Machine-learned estimates follow: all values approximate what the named method would give, and none is a calculation or measurement. Some random noise has been added.

The table lists the ML-predicted r2SCAN+rVV10 relaxed adhesion energy (work per area to split the interface, minimized over which surface keeps the impurity) for the Ir(111)/Sr-ended SrHfO3(010) (orthorhombic perovskite structure) interface after the addition of a sheet density of 1.4e15 H atoms per cm² (remark: this method failed a lab check: a work of adhesion's change between two substrates) as 1.1 J/m².
Based on ML-predicted r2SCAN+rVV10, the work of separation (relaxed, with the impurity staying on whichever surface gives the lower energy) for C49-type ZrSi2(001) coated with In(101), with C at a dose of 7.3e14 cm^-2 at the boundary (remark: this method has passed no lab check, and failed one on pairs that react) is estimated at 1.0 J/m².
[ML-predicted r2SCAN] The work of separation for Sn(100) deposited over an amount of N equivalent to 0.88 ML on Hf-ended SrHfO3(101) (orthorhombic perovskite structure) (remark: not checked against measurements) is 0.0 J/m².
The ML-predicted r2SCAN result for the relaxed interfacial work of separation of Be(0001)/Mo-ended MoB2(0001) (rhombohedral MoB2 structure) with 9.6 H atoms per square nanometre between film and substrate (remark: not checked against measurements) is 2.5 J/m².
Q: What is the ML-predicted r2SCAN+rVV10 work of adhesion (energy per area to part the interface into relaxed surfaces, leaving the impurity where the energy is lower) for Ir(111) deposited over Cl at a dose of 6.7e14 cm^-2 on YF3(111) (β-YF3 structure) (remark: this method failed a lab check: a work of adhesion's change between two substrates)? A: 0.3 J/m².
For a film of Bi(0001) on YB6(111) (calcium hexaboride structure) with Al at a coverage of 0.86 ML at the interface (remark: not checked against measurements), the work of separation (relaxed separated slabs minus the joined interface, per unit area, with the impurity on its preferred side) expected from ML-predicted r2SCAN is about 0.6 J/m².
